| Compound | Space group | Method | Plasma frequency [eV] |
|---|---|---|---|
| Ti₈CrB₁₈ | P6/mmm, #191 | ML-r2SCAN | 3.5 |